Machine-learning estimates, not calculations

rutile SnO2, C interstitial paired with a K interstitial by ML-estimated HSE06 -> charge-neutral pair binding energy 0.53 eV
β-Si3N4, nearest-neighbour configuration of Si at a site normally held by N and a single La atom replacing Si by surrogate HSE06 -> binding energy at E_F = the conduction band's bottom -0.54 eV
zinc-blende GaP (F-43m), Sb_Ga substitutional defect as a nearest neighbour of Ge occupying one Ga site by surrogate HSE06 (remark: shallow levels aren't counted) -> +3/+1 level, VBM-referenced 0.93 eV
rhombohedral perovskite LaAlO3, single Mo atom replacing Al and Sc on the La sublattice on neighbouring sites by ML-predicted HSE06 (remark: shallow levels aren't counted) -> transition level above valence band (+1/0) 4.02 eV